Machine-learning estimates for materials that may not exist (not first-principles results)

Calculations on LaZrNi$_{10}$ [Pmmm, orthorhombic] with ML-r2SCAN meta-GGA yield a r.m.s. Fermi speed of 3.07 ×10⁵ m/s.
Calculations on Ta4Co2B [Fd-3m] with ML-r2SCAN meta-GGA yield a r.m.s. Fermi speed of 1.54 ×10⁵ m/s.
Calculations on Ca$_{3}$AgAu$_{3}$ [C2/m, monoclinic] with ML-r2SCAN meta-GGA yield a r.m.s. Fermi speed of 5.50 ×10⁵ m/s.
With ML-r2SCAN meta-GGA, we obtain for TiNi$_{2}$Pt [P4/mmm, tetragonal] a r.m.s. Fermi speed of 3.98 ×10⁵ m/s.
With ML-r2SCAN meta-GGA, we obtain for LaYMo [C2/m, monoclinic] a r.m.s. Fermi speed of 2.94 ×10⁵ m/s.
With ML-r2SCAN meta-GGA, we obtain for LaScTi$_{4}$ [P6/mmm, hexagonal] a r.m.s. Fermi speed of 2.53 ×10⁵ m/s.
Calculations on ZrTi$_{2}$NbCo$_{2}$ [Fm$\bar{3}$m, cubic] with ML-r2SCAN meta-GGA yield a r.m.s. Fermi speed of 3.28 ×10⁵ m/s.
With ML-r2SCAN meta-GGA, we obtain for Ca$_{4}$CuAl [Cm, monoclinic] a r.m.s. Fermi speed of 3.48 ×10⁵ m/s.
Calculations on Np$_{2}$Mo$_{3}$Si$_{4}$ [Pm, monoclinic] with ML-r2SCAN meta-GGA yield a r.m.s. Fermi speed of 1.86 ×10⁵ m/s.
With ML-r2SCAN meta-GGA, we obtain for BaCa4Al2 [Cmmm] a r.m.s. Fermi speed of 3.18 ×10⁵ m/s.
Calculations on MnHfN$_{2}$ [I4$_{1}$/amd, tetragonal] with ML-r2SCAN meta-GGA yield a r.m.s. Fermi speed of 5.99 ×10⁵ m/s.
With ML-r2SCAN meta-GGA, we obtain for MgCoRhGe [F$\bar{4}$3m, cubic] a r.m.s. Fermi speed of 5.53 ×10⁵ m/s.
Calculations on SrLa$_{2}$AlRu [P4/mmm, tetragonal] with ML-r2SCAN meta-GGA yield a r.m.s. Fermi speed of 4.06 ×10⁵ m/s.
Calculations on MgSn$_{2}$P$_{3}$ [Cc, monoclinic] with ML-r2SCAN+rVV10 yield a r.m.s. Fermi speed of 4.59 ×10⁵ m/s.
Calculations on CaNiAlO [Imm2, orthorhombic] with ML-r2SCAN meta-GGA yield a r.m.s. Fermi speed of 4.80 ×10⁵ m/s.
With ML-r2SCAN meta-GGA, we obtain for Pd$_{2}$Ni$_{3}$ [I4/mmm, tetragonal] a r.m.s. Fermi speed of 4.60 ×10⁵ m/s.